Machine-learning estimates, not calculations

| Formula | Functional | Remark | Work of separation [J/m²] |
|---|---|---|---|
| cubic BaNbO3 (111) deposited on corundum-type Cr2O3 (0001) | ML-r2SCAN+rVV10 | this method failed a lab check: work of separation | 3.25 |
| Fd-3m NdPt2(111) on P-3m1 CaZn2As2(0001) | ML-r2SCAN+rVV10 | this method failed a lab check: work of separation | 2 |